Co(0001) on top of calcium hexaboride-structured YB6(111) by ML-r2SCAN+rVV10 (remark: this method failed a lab check) → reversible work per unit area to separate the interface into two free surfaces 2.84 J m-2
Bi2Sr6SbP (space group P21/c), Mg incorporated on the Sb sublattice, in the growth limit that most favours this defect by ML-r2SCAN with HSE06 band edges (remark: further charges may be stable) → formation energy for EF in the middle of the band gap 1.82 eV
Sn3Mn in contact with a-ZrO2 by ML-r2SCAN meta-GGA (remark: a learned potential made the glass) → W_sep (unrelaxed) 0.46 J m-2
Sc3CaBO7 (space group C2) by ML-HSE06 with spin-orbit coupling where it matters, over all directions → electron effective mass m* 1.62 m0
GaBi6O12 (space group R-3) by ML-r2SCAN, quasi-harmonic to first order → average linear CTE at 300 K (r2SCAN) 11.3 ×10⁻⁶ K⁻¹
Sn6NiGe7Te14 (space group R3) by ML-r2SCAN meta-GGA → ion-clamped dielectric constant 31.7
RhCuCa2C2 (space group Pmmm) by ML-HSE06 hybrid DFT → predicted band-gap energy 0.00 eV
AlSc7B8N4 (space group Cmcm) by ML-r2SCAN meta-GGA → ħω_p 2.93 eV
Al2URa2As2O13 (space group C2/m) by ML-r2SCAN meta-GGA → mh* 4.0 m0
VTa3 (100) (space group Cmmm) by ML-r2SCAN meta-GGA → electron work function 4.41 eV
Pt3SrGe (space group I4mm) by ML-r2SCAN meta-GGA → G 50 GPa
Sn2Hf5Ta (space group P-4m2) by ML-r2SCAN meta-GGA → electron-phonon resistivity at 300 K 121 μΩ cm